Estimates for ideal, clean interfaces

Formula & Theory & Work of separation [J/m²] \\
\hline
PdSi (101)/RuAl (110) interface & estimated r2SCAN+rVV10 & 3.7 \\
Pm-3m PrHg(110) on I-4 Ni3P(110) & estimated r2SCAN+rVV10 & 2.5 \\
Ni (100)/hexagonal Co (10-10) interface & estimated r2SCAN+rVV10 & 4.5 \\
Pm-3m NdCd(111) on Pm-3m HoTl(110) & estimated r2SCAN+rVV10 & 1.9 \\
Co2MnSi (111)/PtAl (111) interface & estimated r2SCAN+rVV10 & 4.5 \\
Pt2Si (101)/YGe (010) interface & estimated r2SCAN+rVV10 & 2.6 \\
Ti2InN (0001)/TiAl3 (112) interface & estimated r2SCAN+rVV10 & 4 \\
Ru2Si (100)/NdPt2 (110) interface & estimated r2SCAN+rVV10 & 3.9 \\